Formula	Space group	Case	Functional	Defect formation energy [eV]
TlGaSi2O6	I41/a	neutral O vacancy, O-rich	ML-r2SCAN meta-GGA	4.96
SnGe2Se3	P3m1	neutral Ge vacancy, Ge-rich	ML-r2SCAN+rVV10	-0.04
tetragonal TaCo₅Ga₄	P4/mmm	neutral tantalum vacancy, Ta-rich	ML-r2SCAN meta-GGA	1.59
SrMgCu3Si2Rh	I4/mmm	neutral Mg vacancy, Mg-rich	ML-r2SCAN meta-GGA	1.57